These calculated values have been blurred a little, so none is exact.

This section concerns vacancy-assisted diffusion of substitutional S on O sites in O2Sn (P42/mnm, rutile, q=+2), whose migration energy along [0 0 1] in approximate HSE06 is 2.57 eV.
Note that the approximate r²SCAN ΔE_seg (bulk Ge → interface) for S_Ge at the GaAs/Ge(001) heterointerface (at a coverage of 1.55 × 10¹⁴ atoms cm⁻²) is -0.61 eV.
For F on O's site next to Si on Ge's site in α-quartz GeO2 (P3121), the pairing energy (energy cost of separating the pair) for Fermi level in the middle of the gap expected from approximate HSE06 is 0.18 eV.
The entry for the Mg-C pair (Mg(Si)–C(N)) in beta-N4Si3 (remark: C_N–Mg_Si can rearrange into a lower defect) records the approximate PBE0 pairing energy (energy cost of separating the pair) for (C(N)–Mg(Si))^+1 formed from C(N)^+1 + Mg(Si)^0 as about 0.70 eV.
The approximate r2SCAN+rVV10 data give the unrelaxed separation energy per unit area for monolayer WSSe (S side down) on Mo(100) as about 1.50 J m⁻².
Entry for Al alloyed with As (T = 400 K): approximate r²SCAN Gibbs energy of GB segregation = -0.5 eV.
In the case of the SiO2(101) (I-42d)/Ba5Nb4O15(0001) interface, the VBO (film − the substrate) from approximate r2SCAN+rVV10 with HSE06 band edges is about -6.83 eV.
For the bulk-to-interface segregation energy ΔE_seg (In0.25Ga0.75N bulk reference) of Ga- or In-site B at the In0.25Ga0.75N-on-GaN(0001) interface (at a coverage of 2.85 × 10¹⁴ atoms cm⁻²), approximate HSE06 yields -0.1 eV.
Based on approximate HSE06, the pairing energy (energy cost of separating the pair) for (Al(Ge)–N(O))^-2 formed from Al(Ge)^-1 + N(O)^-1 for the N-Al pair (N(O)–Al(Ge)) in rutile GeO2 (P42/mnm) is estimated at -1.13 eV.
Modelling La vacancy in hexagonal La2O3 (P-3m1) with approximate HSE06, one finds that the metastable E(-2/-3) - E_VBM is 1.27 eV.
In the approximate HSE06 description of the Zr-Al pair (Zr(Hf)–Al(Hf)) in HfO2 (Pca21), the pairing energy (energy cost of separating the pair) for (Al(Hf)–Zr(Hf))^-1 formed from Al(Hf)^-1 + Zr(Hf)^0 is about 0.20 eV.
In this work, the CBO (film − the substrate) for the hexagonal MoTe2(0001)/CuAlS2(101) interface at the approximate r2SCAN+rVV10 with HSE06 band edges level is about -1.47 eV.
Method: approximate PBE0; property: pairing energy (energy cost of separating the pair) for (B(Si)–N(O))^+3 formed from B(Si)^-1 + N(O)^+4; structure: the N-B pair (N(O)–B(Si)) in zircon-type HfO4Si; value: 4.40 eV.
Using approximate r²SCAN, we find that the energy of segregation per defect for the O-doped Ru (10-11) GB (4× cell, interstitial positions 2 and 3 plus the small-volume substitutional position) is about -1.1 eV.
Question: For substitutional As on Ge site 5 (5 Ti, 1 Ge and 1 Si neighbors) in the amorphous Ti0.33(Si,Ge)0.67 contact film on Si0.5Ge0.5 (sample 2), what is the change in electron Schottky barrier height in approximate r2SCAN (VASP, relaxed)? Answer: 0.2 eV.
For the La-C pair (La(Hf)–C(O)) in ordered Hf0.5Zr0.5O2 (Pc, ordered mixed crystal) (remark: the host may rearrange around C_O–La_Hf(+5); C_O–La_Hf(+5) may not be converged), the E(+5/+1) - E_VBM at the approximate PBE0 level of theory is about 3.5 eV.
Based on approximate HSE06, the pairing energy (energy cost of separating the pair) for neutral defects for the Si-F pair (Si(Hf)–F(O)) in polar orthorhombic HfO2 (Pca21) is estimated at 1.9 eV.
We consider the In0.1875Al0.625Ga0.1875Sb/GaSb heterojunction on GaSb(001), for which the approximate HSE06 + SOC VBO (first layer − the second layer) is about -0.2 eV.
